To the reader: each result here is what a machine-learned model estimates the named functional would give, not a calculation or measurement. Some random noise has been added.

Surrogate r2SCAN predicts the work of separation after relaxation for Ag(111) bonded to SiO2(001) (α-cristobalite structure) with S impurities at 1.4e15 cm⁻² in between (remark: not checked against measurements) to be 0.4 J/m².
For an overlayer of Pb(001) on FeSi-type RhSi(110) with 4.3 atoms of Mn per square nanometre at the buried interface (remark: not checked against measurements), the relaxed interfacial work of separation at the surrogate r2SCAN level of theory is 1.42 J/m².
With the surrogate r2SCAN+rVV10 functional, the impurity-modified work of separation for the CoAl(110)-on-TiO2(101) (rutile structure) interface carrying an amount of S equivalent to 0.39 ML (remark: this method failed a lab check: a work of adhesion's change between two substrates) works out to about 0.3 J/m2.
Surrogate r2SCAN+rVV10 | the CuZn(110)/CuAl2-type Ni2B(101) interface after the addition of 6.3 atoms of S per square nanometre (remark: this method has passed no lab check, and failed one on pairs that react) | work of adhesion (energy per area to part the interface into relaxed surfaces, leaving the impurity where the energy is lower) | 1.4 J/m²
Note on rock salt-type ZrN(001) covered first with H at 1.08 monolayer coverage and then with Li(110) (remark: not checked against measurements): work of separation after relaxation with surrogate r2SCAN is 1.9 J/m2.
For the relaxed work of adhesion for In(101) on lithium niobate-type LiNbO3(11-20) with F impurities at 2.4e14 cm⁻² between them (remark: this method failed a lab check: a work of adhesion's change between two substrates), the surrogate r2SCAN+rVV10 value is about 0.9 J/m2.
Surrogate r2SCAN | Ru(0001) on MnP-type IrSi(011) with 8.3e14 atoms/cm² of N trapped beneath the film (remark: not checked against measurements) | relaxed interfacial work of separation | about 1.7 J/m2
Going by surrogate r2SCAN, the relaxed work of separation (cost per unit area of detaching the film, with the impurity on the more favourable face) for Au(001) bonded to rock salt-type TiN(001) with F at 1/2 monolayer coverage in between (remark: not checked against measurements) should be 0.0 J/m².
The predicted relaxed separation work (lower of the values for leaving the impurity on the film or on the substrate) for Zn(0001) deposited over B at a dose of 3.6e14 cm^-2 on AlF3(11-20) (rhombohedral trifluoride structure) (remark: this method failed a lab check: a work of adhesion's change between two substrates), using surrogate r2SCAN+rVV10, is 0.18 J/m².
Surrogate r2SCAN puts the relaxed separation work (lower of the values for leaving the impurity on the film or on the substrate) for the Pt(001)-on-O-ended PdCoO2(0001) (delafossite structure) interface carrying 0.45 ML of Al (remark: not checked against measurements) at 3.39 J/m².
Evaluating the work of adhesion (energy per area to part the interface into relaxed surfaces, leaving the impurity where the energy is lower) for the Bi(0001)/Ti-ended Ti2AlN(0001) (211 MAX structure) junction incorporating 1.3e15 atoms/cm² of B (remark: this method has passed no lab check, and failed one on pairs that react) with surrogate r2SCAN+rVV10 gives about 1.3 J/m2.
We consider the Pt(001)/delafossite-type PtCoO2(01-12) boundary decorated with C at 5.8 atoms per nm² (remark: this method has passed no lab check, and failed one on pairs that react), for which the surrogate r2SCAN+rVV10 work of separation after relaxation is 2.05 J/m2.
We consider NiAl(110) on rhombohedral perovskite-type LaAlO3(10-10) with Al at 14.3 atoms per nm² where the two meet (remark: not checked against measurements), for which the surrogate r2SCAN relaxed separation work (lower of the values for leaving the impurity on the film or on the substrate) is about 0.8 J/m².
Q: What is the surrogate r2SCAN+rVV10 work of separation (relaxed separated slabs minus the joined interface, per unit area, with the impurity on its preferred side) for the Pd(001)/NbN(001) (rock salt structure) junction incorporating 4.1 atoms of Cl per square nanometre (remark: this method has passed no lab check, and failed one on pairs that react)? A: about 0.9 J/m².
Surrogate r2SCAN+rVV10 predicts the relaxed work of separation (impurity left on the energetically preferred surface) for Pd(111) on rock salt-type TiN(110) with Si impurities at 1.2e15 cm⁻² between them (remark: this method has passed no lab check, and failed one on pairs that react) to be 3.34 J/m².
Note on a layer of Co(0001) on a substrate of Si2N2O(110) (sinoite structure) with F at an areal density of 9.2 nm^-2 sandwiched between them (remark: not checked against measurements): relaxed interfacial work of separation with surrogate r2SCAN is 0.9 J/m².
Within surrogate r2SCAN+rVV10, the separation energy per unit area (after relaxation, impurity kept on the side that minimizes the energy) for the interface between Pd(001) and SrMoO3(110) (cubic perovskite structure) containing an amount of Mn equivalent to 1/3 ML (remark: this method has passed no lab check, and failed one on pairs that react) comes to 2.22 J/m2.
For the Sb(0001)-on-LaPO4(010) (monazite structure) interface carrying H at a dose of 5.4e14 cm^-2 (remark: not checked against measurements), the surrogate r2SCAN relaxed work of separation (impurity left on the energetically preferred surface) is 0.18 J/m².
